amorphous Si63Mg29B8 oxynitride with 63% N | ML-r2SCAN with HSE06's shift (remark: a learned potential made the glass; this method failed a lab check) | estimated Tauc gap 4.83 eV
AgCuHgSiSe4 [I-4], substitutional F on the Se site (FSe) | ML-r2SCAN with HSE06 band edges (remark: further charges may be stable) | transition level above valence band (0/-1) 0.88 eV
amorphous Si22Se68Te10 | ML-r2SCAN+rVV10 (remark: a learned potential made the glass) | density 3.81 g/cm³
a-Cu2Y2O5 gate dielectric on 4H-SiC | ML-r2SCAN with hybrid band edges (remark: a learned potential made the glass; this method failed a lab check) | electron barrier -0.38 eV
N4In [P2_13], (201) face | ML-r2SCAN meta-GGA | surface energy 0.22 J/m²
amorphous Ba0.9Nd0.1O1.05 on GaN | ML-r2SCAN with hybrid band edges (remark: a learned potential made the glass; this method failed a lab check; 4f levels left out) | electron barrier 0.76 eV
CaCr2O4 (calcium chromite) [I4_1/amd], (101) face, from the bulk band edges | ML-HSE06 hybrid DFT | ionization energy 4.14 eV
Ta3PdAl2C [Fd-3m] | ML-r2SCAN meta-GGA | plasma frequency 2.24 eV
Ag3Ti4PdPt3Ga3Sn [Cm] | ML-HSE06 hybrid DFT | estimated band gap 0.83 eV
Li2VCrAgPS5 [P-1] | ML-r2SCAN meta-GGA | electronic permittivity by r2SCAN 7.79
Y3AsP2 [I4/mmm] | ML-r2SCAN+rVV10 | shear modulus 63 GPa
PdInF5 [C222_1], F self-interstitial (F_i) | ML-r2SCAN with HSE06 band edges (remark: further charges may be stable) | transition level above valence band (0/-1) 1.53 eV